According to ML-r2SCAN+rVV10 with HSE06 band edges, tetragonal SnO(001) with a cubic Ar(100) overlayer has a valence band offset of the film with respect to the substrate of -6.57 eV.
According to ML-r2SCAN+U, tetragonal Ca4 O9 Rb2 [P4_2/m, No. 84] (remark: without LO-TO splitting) has a highest-frequency Γ mode without LO–TO splitting of 948 cm-1.
According to ML-r2SCAN with HSE06 band edges, F at the S position in hexagonal scandium oxysulfide [P6_3/mmc, No. 194] (remark: further charges may be stable) has a (1-/0) defect level above the top of the valence band of 3.19 eV.
At the ML-r2SCAN+U level, Nb2Te5 [Cc] shows a static k value of 21.9.
At the ML-hybrid DFT (HSE06) level, amorphous Si-Sc-O (cation ratio Si:Sc = 73:27) (remark: a learned potential made the glass) shows a predicted E_g including tail states of 5.67 eV.
According to ML-DFT (r2SCAN), amorphous iron-tantalum-tungsten-phosphorus (73 at.% Fe, 11 at.% Ta, 5 at.% W and 11 at.% P) (remark: a learned potential made the glass) has a volumetric mass density of 9.61 g/cm^3.
At the ML-hybrid DFT (HSE06) level, orthorhombic Cu1 La2 Se1 [Cmcm, No. 63] shows a predicted E_g of 0.00 eV.
According to ML-DFT (r2SCAN), (Ti,B)O_x-inserted amorphous SiO2/HfO2 (inserted cations: 75% Ti, 25% B) (remark: a learned potential made the glass; this method failed a lab check; the HfO2 is largely crystalline) has a V_th shift of -0.097 V.
According to ML-DFT (r2SCAN), amorphous Sc58Si28Y14 oxynitride with 23% N (remark: a learned potential made the glass) has a predicted E_g including tail states of 3.26 eV.
At the ML-r2SCAN+D3 level, amorphous arsenic-antimony-tellurium-selenium (43 at.% As, 3 at.% Sb, 11 at.% Te and 43 at.% Se) (remark: a learned potential made the glass) shows an energy of formation (E_form) of 0.01 eV/atom.
According to ML-r2SCAN+rVV10 with HSE06 band edges, monoclinic ScAl3N4(010) [wurtzite (11-20)] with an orthorhombic PdSe2(001) overlayer has a valence band offset of the film with respect to the substrate of 1.33 eV.
At the ML-r2SCAN+rVV10 with HSE06 band edges level, P6/mmm HfB2(10-11) on R-3c GaF3(10-14) (remark: this method failed a lab check) shows a Schottky barrier Φ_n of 1.68 eV.
At the ML-r2SCAN+rVV10 with HSE06 band edges level, P-4m2 HgCdTe2(100) [zincblende (110)] on Pm-3m CsPbF3(110) shows a valence band offset of the film with respect to the substrate of 0.72 eV.
At the ML-DFT (r2SCAN) level, hexagonal Lu3 O12 Ru2 Y1 [P6_3mc, No. 186] shows a plasma energy of 0.70 eV.
At the ML-DFT (r2SCAN) level, a neutral F monovacancy in monoclinic Cu1 F2 O3 W1 [P2_1/m, No. 11] (F-rich regime) shows a ΔE_f of 3.65 eV.
According to ML-DFT (r2SCAN), rhombohedral barium hexafluorohafnate [R-3, No. 148] has a hole eff. mass of 9.6 m₀.
At the ML-r2SCAN+rVV10 level, amorphous lanthanum-silver-selenium-sulfur (26 at.% La, 9 at.% Ag, 49 at.% Se and 16 at.% S) (remark: a learned potential made the glass) shows a Young's modulus of elasticity of 40.2 GPa.
According to ML-DFT (PBEsol), Sr2IrSn8 [P4/mmm] has a G of 31.3 GPa.
At the ML-r2SCAN+rVV10 level, the (0001) surface of KSi3In5Ga [P-3m1] shows a workfunction of 1.91 eV.
According to ML-r2SCAN with hybrid band edges, amorphous Ta0.8Mg0.2O2.2 on 4H-SiC (remark: a learned potential made the glass; this method failed a lab check) has a conduction band discontinuity (insulator relative to the semiconductor) of 0.42 eV.
According to an ML model of a dielectric-dependent hybrid with spin–orbit coupling, the β-(In0.25Ga0.75)2O3/β-(Al0.25Ga0.75)2O3 heterojunction grown on β-AlIn0.5Ga0.5O3(001) (remark: this method failed a lab check) has a valence band offset of the first layer with respect to the second layer of 0.02 eV.
At the ML-HSE06 with spin–orbit coupling level, GaAs0.5Sb0.5/In0.125Al0.6875Ga0.1875As0.125P0.875 on InP(001) (remark: this method failed a lab check) shows a valence band offset of the first layer with respect to the second layer of 0.84 eV.
At the ML-DFT (r2SCAN) level, the dilute limit of Zr doping in omega-hafnium shows an enthalpy of dissolution of the solute from its elemental form of 0.09 eV.
At the ML-r2SCAN+D3 level, amorphous gallium-silicon-selenium-sulfur (14 at.% Ga, 4 at.% Si, 67 at.% Se and 15 at.% S) (remark: a learned potential made the glass) shows an energy of formation (E_form) of -0.19 eV/atom.
At the ML model of a dielectric-dependent hybrid with spin–orbit coupling level, the β-Al0.25In0.25Ga1.5O3/β-AlGaO3 heterojunction grown on β-Ga2O3(001) (remark: this method failed a lab check) shows a valence band offset of the first layer with respect to the second layer of 0.12 eV.
According to ML-r2SCAN+rVV10, triclinic C7H16F3NO3S [P-1, No. 2] has a heat of formation of -0.57 eV/atom.
According to ML-hybrid DFT (HSE06), a P interstitial in monoclinic potassium lutetium double phosphate [P2_1/m, No. 11] (remark: further charges may be stable) has a (0/1+) defect level above the top of the valence band of 4.30 eV.
According to ML-HSE06 with spin–orbit coupling, the SiGe (Ge content 93.75%)/AlGaAs (Al content 50%) heterojunction grown on GaAs(110) (remark: this method failed a lab check) has a valence band offset of the first layer with respect to the second layer of 0.89 eV.
According to ML-hybrid DFT (HSE06), an O interstitial in hexagonal In1 Lu1 O3 [P6_3cm, No. 185] (remark: further charges may be stable) has a (0/1+) defect level above the top of the valence band of 0.72 eV.
At the ML-r2SCAN+rVV10 level, Hf(10-10)/1L-PbI2 shows an unrelaxed interfacial cleavage energy of 2.35 J m-2.
According to ML-DFT (r2SCAN), monoclinic Ir1 Pt7 Sc24 Sn4 [C2/c, No. 15] has a heat of formation of -0.87 eV/atom.
According to ML-r2SCAN+rVV10, triclinic C6H5N3O4 [P-1, No. 2] has a G of 7.1 GPa.